# A fitted model's guesses for materials that may not exist (not simulated directly)

Zr12Sc4As5Se3S2 in Pmma
functional: ML-DFT (r2SCAN)
estimated band gap: 0.00 eV